Output of a DFT surrogate for materials that may not exist.

SrZn(CO3)2 (R-3); ML-r2SCAN meta-GGA; highest longitudinal-optic (LO) polar mode frequency 1555 cm-1
BaMoO4 (barium molybdate) (I41/amd); ML-r2SCAN meta-GGA; highest longitudinal-optic (LO) polar mode frequency 919 cm-1
MnSb2Se4 (C2/m); ML-r²SCAN+rVV10 and PBEsol+U; highest longitudinal-optic (LO) polar mode frequency 228 cm-1
WOF4 (tungsten oxytetrafluoride) (P21/c); ML-r²SCAN and r²SCAN+rVV10; highest longitudinal-optic (LO) polar mode frequency 1037 cm-1
GaMgCuTe3 (C2221); ML-r²SCAN and r²SCAN+rVV10; highest longitudinal-optic (LO) polar mode frequency 284 cm-1
Mg4As2O (I4/mmm); ML-r2SCAN meta-GGA; highest longitudinal-optic (LO) polar mode frequency 532 cm-1
V2ZrZnO8 (I-4m2); ML-r2SCAN meta-GGA; highest longitudinal-optic (LO) polar mode frequency 976 cm-1
Ca2MgPAs (Cmc21); ML-r²SCAN+rVV10 and r²SCAN; highest longitudinal-optic (LO) polar mode frequency 379 cm-1